According to ML-r²SCAN+rVV10, amorphous silicon magnesium oxynitride (Si0.75Mg0.25O0.734N0.677) (remark: a learned potential made the glass) has a density of 2.8 g/cm^3.